Estimates for ideal, clean interfaces

crystal; method; remark; work of separation [J/m²]
P63/mmc Nb2AlC(10-10) on Fm-3m PbTe(100); ML-estimated r2SCAN+rVV10; this method failed a lab check: work of separation; 1.31
Sr2GeSe4(100) [Ama2] covered by potassium lanthanum sulfide (0001) [R-3m]; ML-estimated r2SCAN+rVV10; -; 0.72
Fd-3m LaRu2(100) on Im-3m Cs(100); ML-estimated r2SCAN+rVV10; -; 0.95
titanium(10-10) [P63/mmc] covered by YRh2(111) [Fd-3m]; ML-estimated r2SCAN+rVV10; -; 4.55
zinc aluminum telluride (100) [I-4] covered by nickel monoboride (111) [Cmcm]; ML-estimated r2SCAN+rVV10; this method failed a lab check: work of separation; 0.29
silicon(110) [Fd-3m] covered by NdPt2(110) [Fd-3m]; ML-estimated r2SCAN+rVV10; this method failed a lab check: work of separation; 3.35
gallium phosphide (111)B [F-43m] covered by nickel antimonide (0001) [P63/mmc]; ML-estimated r2SCAN+rVV10; this method failed a lab check: work of separation; 3.11
SrMg2N2(0001) [P-3m1] covered by TiIr3(111) [Pm-3m]; ML-estimated r2SCAN+rVV10; this method failed a lab check: work of separation; 1.92